Rough figures, taken from calculations and perturbed at random

Compound & Symmetry & Case & Theory & Remark & Result \\
\hline
anatase titanium dioxide & - & vacancy–niobium defect pair (v$_{O}$–Nb$_{Ti}$) & approximate HSE06 & - & binding energy of the complex (energy cost of separating the pair) for neutral pair from neutral constituents -0.59 eV \\
sphalerite-type cadmium telluride & - & indium–arsenic defect pair (In$_{Cd}$–As$_{Te}$) & approximate HSE06 & - & binding energy of the complex (energy cost of separating the pair) for neutral pair from neutral constituents 2.03 eV \\
diamond-cubic germanium & - & hydrogen–indium defect pair (H$_{i}$–In$_{Ge}$) & approximate HSE06 & - & binding energy of the complex (energy cost of separating the pair) for E$_{F}$ at midgap 0.78 eV \\
alpha-quartz silica & P3$_{2}$21, No. 154 & vacancy–sulfur defect pair (v$_{O}$–S$_{O}$) & approximate HSE06 & - & binding energy of the complex (energy cost of separating the pair) for E$_{F}$ at midgap 0.29 eV \\
2H-molybdenum disulphide & - & sulfur divacancy (v$_{S}$–v$_{S}$) & approximate HSE06 & - & binding energy of the complex (energy cost of separating the pair) for (v$_{S}$–v$_{S}$)$^{1-}$ formed from v$_{S}^{1-}$ + v$_{S}^{0}$ 0.53 eV \\
tetragonal SrTiO3 & I4/mcm & F on O's site next to interstitial H & approximate HSE06 & sensitive to the host's soft mode; the perfect host can distort, which the reference lacks & binding energy of the complex (energy cost of separating the pair) for (F$_{O}$–H$_{i}$)$^{2+}$ formed from F$_{O}^{1+}$ + H$_{i}^{1+}$ 0.29 eV \\
ferroelectric orthorhombic hafnia & - & hydrogen–nitrogen defect pair (H$_{i}$–N$_{O}$) & approximate HSE06 & - & binding energy of the complex (energy cost of separating the pair) for (N$_{O}$–H$_{i}$)$^{2+}$ formed from N$_{O}^{1+}$ + H$_{i}^{1+}$ 0.4 eV \\
monoclinic zirconium dioxide & - & scandium–scandium defect pair (Sc$_{Zr}$–Sc$_{Zr}$) & approximate HSE06 & - & binding energy of the complex (energy cost of separating the pair) for E$_{F}$ at midgap -0.28 eV \\